## CoSi/α-Ga2O3(0001) contact
ML-r2SCAN with HSE06 band edges results
remark: this method failed a lab check
electron barrier: 0.53 eV

## Li8Sb2Te (Immm), interstitial Te
ML-r2SCAN+rVV10 with HSE06 band edges results
remark: further charges may be stable
transition level above valence band (+1/0): 0.18 eV